Machine-learning estimates, not calculations

| Compound | Space group | System | Functional | Remark | Triple donor level (+3/+2) above E<sub>v</sub> [eV] |
|---|---|---|---|---|---|
| zinc-blende InP | F-43m | Nb on In's site next to Zr on In's site | estimated HSE | shallow levels aren't counted | 0.45 |